Estimates for ideal, clean interfaces

Q: What does ML-predicted r2SCAN+rVV10 give for cubic LuMg(110) on a ferroelectric orthorhombic ZrO2(210) substrate (remark: this method failed a lab check: work of separation)?
A: The ideal work of separation (W_sep) is 2.09 J/m².

Q: What does ML-predicted r2SCAN+rVV10 give for face-centered cubic Ni(100) on a β-Ta2N(11-2-1) substrate?
A: The ideal work of separation (W_sep) is 4.73 J/m².

Task: estimate the ML-predicted r2SCAN+rVV10 result for Cmcm Y3Ge4(001) on Fm-3m Rb2Te(111) (remark: this method failed a lab check: work of separation).
Answer: ideal work of separation (W_sep) 0.62 J/m²

Task: estimate the ML-predicted r2SCAN+rVV10 result for delafossite PtCoO2(0001) on a cubic Na2S(111) substrate (remark: this method failed a lab check: work of separation).
Answer: ideal work of separation (W_sep) 1.24 J/m²

Q: What does ML-predicted r2SCAN+rVV10 give for Mg(0001) in contact with YB-ended aluminium diboride-structured YB2(11−21) (remark: this method has passed no lab check, and failed one on pairs that react)?
A: The separation work is 1.76 J/m².

Q: What does ML-predicted r2SCAN+rVV10 give for hexagonal Pt2B(0001) on a rhombohedral BaSnF6(11-20) substrate (remark: this method failed a lab check: work of separation)?
A: The ideal work of separation (W_sep) is 0.41 J/m².

Q: What does ML-predicted r2SCAN+rVV10 give for tetragonal ZrH2(101) on a tetragonal MoO2(100) substrate?
A: The ideal work of separation (W_sep) is 1.91 J/m².

Q: What does ML-predicted r2SCAN+rVV10 give for Pnma Nb2C(100) on Cmcm CaAg(001)?
A: The ideal work of separation (W_sep) is 2.17 J/m².

Q: What does ML-predicted r2SCAN+rVV10 give for Rh(111) in contact with MgB-ended aluminium diboride-structured MgB2(10−14) (remark: this method has passed no lab check, and failed one on pairs that react)?
A: The separation work is 3.85 J/m².

Task: estimate the ML-predicted r2SCAN+rVV10 result for CsCl-type TbZn(110) on an orthorhombic Ba2ZnAs2(010) substrate (remark: this method failed a lab check: work of separation).
Answer: ideal work of separation (W_sep) 1.06 J/m²

Task: estimate the ML-predicted r2SCAN+rVV10 result for hexagonal Ti2InN(10-10) on a β-MoTe2(001) substrate.
Answer: ideal work of separation (W_sep) 0.79 J/m²

Task: estimate the ML-predicted r2SCAN+rVV10 result for hexagonal ScB2(11-20) on a rhombohedral Pt3Te4(0001) substrate.
Answer: ideal work of separation (W_sep) 1.61 J/m²